As4O14Sn3 (P-1) | ML-HSE | estimated direct gap E_g^dir: 4.15 eV
RaGe6ON8 (Imm2) | ML-HSE | estimated direct gap E_g^dir: 4.37 eV